| Formula | Symmetry | System | Method | Remark | Result |
|---|---|---|---|---|---|
| CaTi2S4 | C2/m | interstitial Cl | ML-r2SCAN+rVV10, against HSE06's band edges | - | trap depth of the deepest defect level, relative to the nearest band edge 0.47 eV |
| La3Mn4O24Sr5W4 | P1 | - | ML-r2SCAN+U | - | separation of the two highest valence bands in the VBM spin channel 0.11 eV |
| ZrRu(100)/Li3N(10-10) junction | - | - | ML-r2SCAN+rVV10 | - | shortest film–substrate distance 2.1 Å |
| Ru6ScTa4Y | P-3m1 | - | ML-r2SCAN meta-GGA | - | abs. cross section per particle volume (small sphere in water, 700–1350 nm) 4.8 μm²/μm³ |
| AsBa3Pd5RhSn5 | I-4m2 | - | ML-r2SCAN meta-GGA | - | R(650 nm) 60 % |
| CaFr2O6Te2 | C2/c | - | ML-r2SCAN+SOC | - | spin-splitting energy ΔE (VB) 0.0 meV |
| Mo(100)/CuAlTe2(110) junction | - | - | ML-r2SCAN+rVV10 | - | interfacial dipole -0.5 eV |
| Al14La4Pt7Rh | Fdd2 | - | ML-r2SCAN meta-GGA | - | density 8.2 g cm⁻³ |
| AgLa2Ni2 | P4/mbm | - | ML-r2SCAN meta-GGA | - | R(550 nm) 58 % |
| LiS2Sc | P-3m1 | - | ML-r2SCAN+rVV10 | - | atomisation energy per atom 5.0 eV atom⁻¹ |
| Cu(001) on SrHfO3(001) (orthorhombic perovskite structure) | - | - | ML-r2SCAN+rVV10 | this method failed a lab check | min(W_sep, 2γ_metal) 1.3 J m-2 |
| O16Sn7W | C2 | - | ML-r2SCAN, of the electrons alone, at long wavelengths | - | refractive index 2.2 |